Properties predicted by machine learning for known or invented materials.

Formula, Symmetry, Case, Theory, Remark, Result
amorphous SiAlZnTiOx (Si:Al:Zn:Ti = 39:38:17:6), -, -, ML-r2SCAN, a learned potential made the glass, static dielectric constant 7.13
Ba2ZrO4, "I4/mmm, No. 139", samarium at the barium position (Sm_Ba), ML-HSE06, further charges may be stable; 4f levels left out, transition level above valence band (+1/0) 4.67 eV
monoclinic Ni3Sn4 (100)/cubic antiperovskite Sr3BiN (100) stack, -, -, ML-r²SCAN+rVV10 with HSE06 band edges, this method failed a lab check, electron barrier 0.57 eV
cubic Xe (111) grown on tetragonal BaTiO3 (110), -, -, ML-r²SCAN+rVV10, this method failed a lab check, work of separation 0.21 J/m²
Re3TiN4, "Pm-3m, No. 221", "neutral vacancy on the nitrogen sublattice (V_N), N-rich", ML-r2SCAN, -, formation energy -0.47 eV
amorphous Si71Na15Zr14 oxynitride with 24% N, -, -, ML-r2SCAN, a learned potential made the glass, static dielectric constant 7.27
TaMn2Nb2NiSb6As, Pmmm, -, ML-r2SCAN, -, bulk modulus 99 GPa
NaCl2F8 (010), "C2/c, No. 15", from the bulk band edges, ML-HSE06, -, ionization potential 9.39 eV